Machine-learning estimates, not calculations

Within surrogate r²SCAN+rVV10, Pm-3m NiAl(110) deposited on P213 PtAl(110) is found to have an ideal work of separation (W_sep) of 3.12 J/m^2.